# Learned estimates of DFT results for materials that may not exist (not simulated directly)

orthorhombic Y2Pd3Al5 (Ibam); ML-DFT-r2SCAN; estimated band gap 0.00 eV
tetragonal Sr8Ca4Sn3Ge3 (I-42m); ML-r2SCAN+rVV10; compression modulus 32.2 GPa
amorphous Mo48La27Cu25 oxynitride with 35% N; ML-r2SCAN with HSE06's shift (remark: a learned potential made the glass; this method failed a lab check); estimated optical gap E_opt from Tauc extrapolation 3.20 eV
V2O5(001) [P21/m] deposited on CdF2(111) [Fm-3m], lattice match 3; ML-r2SCAN+rVV10 (remark: this method failed a lab check); W_sep 0.26 J m⁻²
amorphous Sn72Zr12Hf10In6 oxide; ML-r2SCAN+rVV10 (remark: a learned potential made the glass); mass density (ρ) 6.74 g/cc
orthorhombic Ca3Mo2N6 (Imm2); ML-DFT-HSE06; estimated band gap 2.10 eV
film of W(100) [Im-3m] on CdS(110) [F-43m]; ML-r2SCAN+rVV10 with HSE06 band edges (remark: this method failed a lab check); electron Schottky barrier 0.03 eV
orthorhombic HfSnO4 (Cmmm); ML-DFT-r2SCAN; hole eff. mass 1.72 m_0
amorphous Si65La19Y16 oxide; an ML model of a learned potential; mass density (ρ) 3.56 g/cc
orthorhombic Hf2N2S (Immm), point defect Zn_Hf; ML-r2SCAN with HSE06 band edges (remark: further charges may be stable); (0/-) acceptor level above the valence band 0.35 eV
monolayer ZrS2 on TiTe2; ML-r2SCAN+rVV10 with HSE06 band edges (remark: this method failed a lab check); electron Schottky barrier 0.28 eV
orthorhombic Sr3Ga2N4 (Pnna); ML-DFT-r2SCAN (remark: without LO-TO splitting); highest Γ-point phonon frequency 647 cm^-1
NbO on AlN(10-10); ML-DFT-r2SCAN; interface energy per unit area -0.45 J m⁻²
PtZn on GaN(10-10); ML-r2SCAN with HSE06 band edges (remark: this method failed a lab check); electron Schottky barrier 1.38 eV
rhombohedral BeW2CN2 (R3m); ML-DFT-r2SCAN; ΔEf -0.51 eV/atom
amorphous Si80B20 oxynitride with 59% N; ML-r2SCAN+rVV10 (remark: a learned potential made the glass); elastic modulus (E) 164 GPa
Al0.8125Ga0.1875P0.75Sb0.25/AlAs1−xPx (x = 0.3125) heterostructure on GaAs(001); ML-HSE06 + SOC (remark: this method failed a lab check); valence band discontinuity ΔEv (positive if higher in Al0.8125Ga0.1875P0.75Sb0.25) 0.41 eV
MnSiP5 (P-1), (1-10) surface, from the bulk band edges; ML-DFT-HSE06; IP 5.68 eV
monoclinic Ta5Rh5Mo2 (C2/m), (11-1)-oriented surface; ML-DFT-r2SCAN; workfunction 4.17 eV
triclinic Cs4SrCd3F12 (P-1), at 300 K; ML-DFT-r2SCAN; κL (isotopically pure) 0.87 W/mK
GaAs1−xSbx (x = 0.6875)/GaAs1−xSbx (x = 0.25) heterostructure on InP(001); ML-HSE06 + SOC (remark: this method failed a lab check); conduction band discontinuity ΔEc (positive if higher in GaAs0.75Sb0.25) -0.30 eV
triclinic Sr8W7N24Ge (P1); ML-DFT-HSE06; ΔEf -0.60 eV/atom
Mg2Al4Si5O18 (Cccm), Sm on Mg's site; ML-DFT-HSE06 (remark: further charges may be stable; 4f levels left out); (+/0) donor level above the valence band 5.65 eV
hexagonal Y3CoLuS7 (P63); ML-DFT-HSE06; estimated band gap 1.87 eV
tetragonal Y2MnGa3CuNi4 (P4/mmm); ML-DFT-r2SCAN; ΔEf -0.45 eV/atom
LaRh2 on AlN(000-1); ML-r2SCAN with HSE06 band edges (remark: this method failed a lab check); electron Schottky barrier 2.63 eV
Fe2WO6 (Pbcn); ML-DFT-HSE06; electronic part of the relative permittivity (εel) 6.02
triclinic KSb2Cl7 (P-1); ML-r2SCAN+rVV10; hole eff. mass 3.8 m_0
monoclinic InBa2F7 (P21/c); ML-r2SCAN+rVV10; ΔEf -3.70 eV/atom
Ta(100) [Im-3m] deposited on BaCu2O2(100) [I41/amd]; ML-r2SCAN+rVV10 (remark: this method failed a lab check); W_sep 2.68 J m⁻²
orthorhombic Ba3Ga2Si2 (Immm), single Ga ↔ Si site swap, charge: 0; ML-DFT-r2SCAN; energy required to interchange two atoms on nearby lattice sites 0.23 eV
CuZn(110) on CaMoO4(001) (scheelite structure); ML-r2SCAN+rVV10 with HSE06 band edges; electron Schottky barrier 0.60 eV